These calculated values have been blurred a little, so none is exact

## rutile SnO2 (space group P42/mnm), interstitial He diffusion, neutral charge state
approximate HSE06 results
migration barrier (along [0 0 1]): 0.04 eV

## cubic BAs, As_{B}-Si_{B} associate
approximate HSE06 results
transition level above valence band (0/-1): 1.51 eV

## tetragonal SrTiO3, F_{O}-Nb_{Ti} associate
approximate HSE06 results
remark: sensitive to the host's soft mode; the perfect host can distort, which the reference lacks
binding energy (positive if they attract) (F_O(+1) + Nb_Ti(+1) → F_O–Nb_Ti(+2)): -0.47 eV

## tetragonal ZrO2 (space group P42/nmc), O-vacancy-assisted migration of O-site F, 3+ charge state
approximate r2SCAN results
remark: The guest and the vacancy have formal charges of one sign, so they may repel, and be kept together only by the definition
migration barrier (within the (0 0 1) plane): 0.95 eV